A fitted model's guesses for possibly hypothetical materials.

Q: What does ML-r2SCAN give for orthorhombic YFeO3 (#62)?
A: The static dielectric constant is 25.2.

Task: estimate the ML-r2SCAN result for the trigonal La4Sm3Ga2Ru2W4(0001) surface (#143).
Answer: γ_surf 0.91 J m-2

Q: What does ML-r2SCAN+rVV10 give for amorphous Ir71Al29 oxynitride with 30% N (remark: a learned potential made the glass)?
A: The material density is 8.50 g/cm^3.

Task: estimate the ML-r2SCAN result for the (0001) surface of Nb4HgS8 (P63/mmc).
Answer: work function Φ 5.65 eV

Q: What does ML-r2SCAN+rVV10 give for monoclinic Mn5GePo3 (#10)?
A: The shear modulus of elasticity is 14.4 GPa.

Task: estimate the ML-r2SCAN+rVV10 result for tetragonal HgMnGa4S8 (#81) (at a temperature of 300 K).
Answer: kL (no isotope scattering) 3.18 W m⁻¹ K⁻¹

Task: estimate the ML-r2SCAN+U result for the (100) surface of Ca8Cr7SbF40 (P-1) (from the bulk band edges).
Answer: ionization energy 6.76 eV

Q: What does ML-r2SCAN+rVV10 give for monoclinic Sr3ScSb3 (#14)?
A: The formation energy per atom is -1.22 eV atom⁻¹.

Q: What does ML-r2SCAN+rVV10 give for Fe(100) [Im-3m] on Al(111) [Fm-3m] (remark: this method failed a lab check)?
A: The work of separation per unit area is 3.74 J m-2.

Q: What does ML-r2SCAN give for the (100) surface of Cd2Zn9S9 (P2/m)?
A: The γ_surf is 0.39 J m-2.

Task: estimate the ML-r2SCAN+rVV10, quasi-harmonic to first order result for Sr3La3Pt4 (P21/c).
Answer: average linear CTE at 300 K (r2SCAN) 12.1 ppm/K

Q: What does ML-r2SCAN+rVV10 give for CoPt(001) [P4/mmm] on Co(100) [Fm-3m] (remark: this method failed a lab check)?
A: The work of separation per unit area is 4.74 J m-2.

Q: What does ML-HSE06 give for rhombohedral AuV13Mo14O77 (#146)?
A: The estimated band gap is 2.18 eV.

Task: estimate the ML-r2SCAN result for the (001) surface of Ti4Ta5O (Immm).
Answer: γ_surf 2.18 J m-2

Q: What does an ML model of the study of a defect (r2SCAN, against HSE06's band edges) give for Si on Al's site in AlN (F-43m) (remark: further charges may be stable)?
A: The defect formation energy at mid-gap under the most favorable growth conditions is -1.01 eV.

Q: What does ML-r2SCAN with HSE06 band edges give for interstitial H in tetragonal Be5Te3Se2 (#119) (growth conditions giving the lowest defect formation energy) (remark: further charges may be stable)?
A: The energy of defect formation with the Fermi level at the gap centre is 1.85 eV.

Q: What does ML-r2SCAN give for trigonal Cu2InCrO4 (#164)?
A: The valence-band hole effective mass is 3.6 m_0.

Task: estimate the ML-r2SCAN result for the a-SiO2/a-HfO2 heterostructure with a ternary oxide interlayer of 75 cation% Bi and 25 cation% Ba (remark: a learned potential made the glass; this method failed a lab check; the HfO2 is largely crystalline).
Answer: ΔVt -0.994 V

Q: What does ML-r2SCAN give for cubic MnZn (#221)?
A: The plasma energy ħω_p is 5.76 eV.

Q: What does ML-r2SCAN+rVV10 give for rhombohedral DySb3Nd3 (#166)?
A: The shear modulus of elasticity is 35.6 GPa.

Q: What does an ML model of the study of a defect (r2SCAN, against HSE06's band edges) give for interstitial Ni in CdGeAs2 (I-42d) (remark: further charges may be stable)?
A: The defect formation energy at mid-gap under the most favorable growth conditions is 1.66 eV.

Task: estimate the ML-r2SCAN+rVV10 result for K(110) on SiC(11−20) (4H structure) (remark: this method failed a lab check).
Answer: interface separation energy 0.98 J m-2

Task: estimate the ML-HSE06 result for the orthorhombic PrSiP3(010) surface (#33) (from the bulk band edges) (remark: 4f levels left out).
Answer: ionization energy 5.45 eV

Task: estimate the ML-r2SCAN+rVV10 result for monolayer PdS2 on HfTe2.
Answer: unrelaxed W_sep 0.26 J m-2